- monolayer phosphorene on Sc(0001): ML-r2SCAN+rVV10 with HSE06 band edges (remark: this method failed a lab check) electron barrier 0.79 eV
- Ni3BiN (space group P-4): ML-r²SCAN phonon-limited resistivity at 300 K 39.3 μΩ cm
- orthorhombic GeNi2 (space group Immm): ML-r²SCAN shear modulus 58 GPa
- orthorhombic CsBaAu2Al (space group Cmcm), neutral barium vacancy (VBa), Ba-rich: ML-r²SCAN formation energy 2.00 eV
- triclinic Sr3P4PdPt (space group P1): ML-r²SCAN plasma frequency 2.48 eV
- trigonal Sm2CF2 (space group P-3m1): ML-r²SCAN static dielectric constant 31.7
- non-crystalline TiO2-WO3-B2O3 (33.2 mol% WO3 and 7 mol% B2O3, balance TiO2): ML-r2SCAN with HSE06's shift (remark: a learned potential made the glass; this method failed a lab check) predicted Tauc gap 4.04 eV
- hexagonal CdS(11-20)/YVO4(100) stack: ML-r2SCAN+rVV10 with HSE06 band edges valence offset (film less substrate) 2.19 eV